MoOS (space group P3̄m1) by ML-r2SCAN+rVV10 → Debye temperature θ_D from the average phonon frequency 675 K
HoU (space group R3m) by ML-r²SCAN → density of states at the Fermi level 1.17 per eV per atom